{"formula": "Ca2TaO4Cl", "sg": "Pbcm, No. 57", "case": "T/K = 300", "xc": "ML-DFT-r2SCAN", "κ_L (isotopically pure) [W/m-K]": 2.4}
{"formula": "In15CrSe16S8", "sg": "Cm, No. 8", "xc": "ML-r²SCAN+rVV10", "ΔE_f [eV per atom]": -0.6}
{"formula": "amorphous Ti0.6Ta0.4S2.2 on InAlAs2", "xc": "ML-r²SCAN with hybrid band edges", "remark": "a learned potential made the glass; this method failed a lab check", "electron tunneling barrier [eV]": 0.7}
{"formula": "melt-quenched amorphous Ge38Se12Te50", "xc": "ML-r²SCAN with HSE06's shift", "remark": "a learned potential made the glass; this method failed a lab check", "estimated Tauc band gap [eV]": 0.5}
{"formula": "amorphous Si50Y31Al19 oxynitride with 15% N", "xc": "ML-r²SCAN+rVV10", "remark": "a learned potential made the glass", "volumetric mass density [g/cm^3]": 3.6}
{"formula": "GeSiSb2As2", "sg": "Pbam, No. 55", "xc": "ML-evGW0", "estimated bandgap [eV]": 1.5}
{"formula": "CaHfO3/BaxCa1−xHfO3 (x = 0.5), strained to LaInO3 (001)", "xc": "an ML model of a dielectric-dependent hybrid + SOC", "remark": "this method failed a lab check", "valence band offset ΔE_v (positive if lower in Ba0.5Ca0.5HfO3) [eV]": 0.1}
{"formula": "a-SiO2/a-HfO2 (oxide layer: 75% Ta + 25% Al)", "xc": "ML-DFT-r2SCAN", "remark": "a learned potential made the glass; this method failed a lab check; the HfO2 is largely crystalline", "Vth change [V]": -0.03}
{"formula": "CsAgBaBr4", "sg": "P-1", "xc": "ML-r²SCAN+rVV10", "isotopically pure average lattice thermal conductivity at room temperature (r2SCAN, BTE) [W/m-K]": 0.29}
{"formula": "melt-quenched amorphous TaLaSiOxNy (Ta:La:Si = 56:27:17, O:N = 60:40)", "xc": "an ML model of a learned potential", "volumetric mass density [g/cm^3]": 6.1}
{"formula": "TaNbSnF12", "sg": "P-1, No. 2", "xc": "ML-DFT-HSE06", "high-frequency dielectric constant": 2.6}
{"formula": "Cs2MnBr4", "sg": "I4/mmm", "xc": "ML-r²SCAN+U+rVV10 and HSE06", "static relative permittivity": 7}
{"formula": "GaAs/Al0.125Ga0.875As0.0625Sb0.9375, strained to In0.75Al0.25As (001)", "xc": "ML-HSE06 + SOC", "remark": "this method failed a lab check", "valence band offset ΔE_v (positive if lower in Al0.125Ga0.875As0.0625Sb0.9375) [eV]": -0.4}
{"formula": "ZrTiNi2", "sg": "Amm2, No. 38", "xc": "ML-DFT-r2SCAN", "ΔE_f [eV per atom]": -0.4}
{"formula": "TlAl2AsCl6", "sg": "Cmcm, No. 63", "xc": "ML-r²SCAN+rVV10", "ΔE_f [eV per atom]": -1.5}
{"formula": "NdB3O6", "sg": "Pbcn, No. 60", "case": "substitutional F on the O site", "xc": "ML-r²SCAN with HSE06 band edges", "remark": "further charges may be stable; 4f levels left out", "donor level (+/0) above E_v [eV]": 5.1}